These calculated values have been blurred a little, so none is exact

At the approximate HSE06 hybrid DFT level, the complex formed by a N interstitial defect and a Si-on-C antisite defect in 4H-silicon carbide (space group P6₃mc) (remark: Si_C–N_i(+3) can rearrange into a lower defect; Si_C–N_i can rearrange into a lower defect; N_i can rearrange into a lower defect) shows a binding energy (positive if they attract) (Si_C(+1) + N_i(+2) → Si_C–N_i(+3)) of 3.25 eV.
According to approximate HSE06 hybrid DFT, the complex formed by a H interstitial defect and substitutional Ti on the Al site in corundum (aluminum oxide) has a binding energy (positive if they attract) (Ti_Al(0) + H_i(0) → Ti_Al–H_i(0)) of 1.97 eV.
According to approximate HSE06 hybrid DFT, As on N's site next to O on N's site in wurtzite GaN (space group P63mc) has a binding energy (positive if they attract) (between neutral defects) of 0.36 eV.
At the approximate HSE06 hybrid DFT level, a N interstitial defect in monoclinic hafnia (remark: N_i can rearrange into a lower defect) shows a transition level above valence band (0/-1) of 2.71 eV.
At the approximate HSE06 hybrid DFT level, Y on Zr's site in monoclinic ZrO2 (space group P21/c) (remark: the host may rearrange around Y_Zr(+1)) shows a transition level above valence band (+1/0) of -0.02 eV.